Q: What does ML-r2SCAN meta-GGA give for intermetallic Mg4VPt15 (space group P4/mmm, No. 123)?
A: The K0 is 216 GPa.